Calculated results with some random noise added

Within approximate HSE06 hybrid DFT, a nearest-neighbor Ca_{Ga}–Mn_{Ga} pair in hexagonal GaN is found to have a binding energy (positive if they attract) (between neutral defects) of 1.33 eV.
Within approximate HSE06 hybrid DFT, a nearest-neighbor Ge_{C}–Cᵢ pair in cubic diamond (C) is found to have a binding energy (positive if they attract) (Ge_C(0) + C_i(+1) → Ge_C–C_i(+1)) of 1.55 eV.
Within approximate HSE06 hybrid DFT, Ca on Al's site next to a vacancy of N in wurtzite AlN (P63mc) is found to have a binding energy (positive if they attract) (Ca_Al(-1) + v_N(+1) → Ca_Al–v_N(0)) of 1.66 eV.
Within approximate HSE06 hybrid DFT, a nearest-neighbor Pt_{Si}–Sn_{Si} pair in diamond cubic Si (Fd3̄m) is found to have a binding energy (positive if they attract) (between neutral defects) of -0.61 eV.
A nearest-neighbor F_{C}–Ti_{Si} pair in 4H-SiC was studied in approximate HSE06 hybrid DFT, where its binding energy (positive if they attract) (F_C(0) + Ti_Si(-1) → F_C–Ti_Si(-1)) equals 2.48 eV.
Ga on Zr's site next to La on Zr's site in monoclinic ZrO2 (P21/c) was studied in approximate HSE06 hybrid DFT (remark: the host may rearrange around Ga_Zr–La_Zr(0)), where its binding energy (positive if they attract) (between neutral defects) equals 2.19 eV.
A nearest-neighbor C_{O}–C_{O} pair in bixbyite In₂O₃ was studied in approximate HSE06 hybrid DFT (remark: C_O–C_O(+6) may not be converged; the host may rearrange around C_O(+4); a level of C_O–C_O may be missing), where its binding energy (positive if they attract) (C_O(+2) + C_O(+4) → C_O–C_O(+6)) equals -0.43 eV.
A nearest-neighbor O_{P}–S_{P} pair in zincblende GaP (F4̄3m) was studied in approximate HSE06 hybrid DFT, where its binding energy (positive if they attract) (Fermi level at the valence band's top) equals -0.38 eV.
A nearest-neighbor Ta_{Sn}–Hᵢ pair in tetragonal rutile SnO₂ was studied in approximate HSE06 hybrid DFT, where its binding energy (positive if they attract) (between neutral defects) equals 0.36 eV.
Within approximate HSE06 hybrid DFT, a nearest-neighbor F_{O}–Ti_{Hf} pair in zircon-type HfSiO₄ is found to have a binding energy (positive if they attract) (F_O(+1) + Ti_Hf(-1) → F_O–Ti_Hf(0)) of 0.45 eV.
A nearest-neighbor Ga_{Zn}–Sn_{Ga} pair in ZnGaInO₄ (P2/m) (ordered mixed crystal) was studied in approximate HSE06 hybrid DFT, where its binding energy (positive if they attract) (Fermi level at mid-gap) equals -0.1 eV.
A nearest-neighbor Al_{Si}–C_{Si} pair in alpha-quartz SiO₂ (P3₂21) was studied in approximate HSE06 hybrid DFT, where its binding energy (positive if they attract) (Al_Si(0) + C_Si(+1) → Al_Si–C_Si(+1)) equals 0.87 eV.